Formula  Space group  Method  Result
Pd2IrSb16  R3m  ML-r²SCAN  reflectance at the dip 61.0 %
La2NiSb  Pnma  ML-r²SCAN+rVV10  largest sphere-integrated spin magnetisation 0.12 μB